Worth remembering: CsBaH3Br6 has an ML-estimated linear coefficient of thermal expansion of 36 ppm/K.